Estimated by a model fitted to DFT

compound & method & remark & result \\
\hline
Fm-3m ZrB12(110) on P42/mnm RuO2(100) & ML-r2SCAN+rVV10 & - & work of separation (WoS) 4.2 J/m2 \\
P6₃/mmc technetium(0001) covered by P6₃22 nickel nitride (112̄1) & ML-r2SCAN+rVV10 & - & work of separation (WoS) 4.6 J/m2 \\
P63/mmc MnTe(0001) on I4/m Ga2Te5(100) & ML-r2SCAN+rVV10 & - & work of separation (WoS) 0.5 J/m2 \\
I4/mmm Sr₃Ti₂O₇(001) covered by P6₃/mmc titanium(0001) & ML-r2SCAN+rVV10 & this method failed a lab check: work of separation & work of separation (WoS) 1.9 J/m2 \\
Fm-3m La(100) on P63/mmc Ti2AlN(0001) & ML-r2SCAN+rVV10 & - & work of separation (WoS) 2.6 J/m2 \\
P6̄m2 indium monoselenide (0001) covered by I4/mmm molybdenum disilicide (110) & ML-r2SCAN+rVV10 & this method failed a lab check: work of separation & work of separation (WoS) 0.6 J/m2 \\
Ibam Ba2ZnBi2(010) on F-43m CuI(110) & ML-r2SCAN+rVV10 & - & work of separation (WoS) 0.5 J/m2 \\
P6₃/mmc Nb₄AlC₃(0001) covered by Fd3̄m ZrMo₂(111) & ML-r2SCAN+rVV10 & - & work of separation (WoS) 5.6 J/m2 \\
Fm-3m Cu(100) on Pm-3m NdCd(110) & ML-r2SCAN+rVV10 & - & work of separation (WoS) 2.5 J/m2 \\
I4/mmm Y₂BiO₂(001) covered by Pm3̄m MgPd(100) & ML-r2SCAN+rVV10 & - & work of separation (WoS) 2.9 J/m2 \\
I4₁/a CaZnF₄(101) covered by C2/m Nb₂Se(001) & ML-r2SCAN+rVV10 & this method failed a lab check: work of separation & work of separation (WoS) 0.8 J/m2 \\
Fm3̄m rhodium(110) covered by Pbam Y₄C₅(110) & ML-r2SCAN+rVV10 & - & work of separation (WoS) 3.5 J/m2 \\
P2₁/m zirconium trisulfide (001) covered by P3₁21 beryllium fluoride (101̄0) & ML-r2SCAN+rVV10 & - & work of separation (WoS) 0.2 J/m2 \\
Fm-3m Cu(100) on I41md NbAs(101) & ML-r2SCAN+rVV10 & - & work of separation (WoS) 2.7 J/m2 \\
P63/mmc CaIn2P2(0001) on P63/mmc K3Sb(10-10) & ML-r2SCAN+rVV10 & - & work of separation (WoS) 0.8 J/m2 \\
Ba(110) on KMgF3(110) (cubic perovskite structure) & ML-r2SCAN+rVV10 & this method failed a lab check: a work of adhesion's change between two substrates & interfacial cleavage energy 0.5 J/m2 \\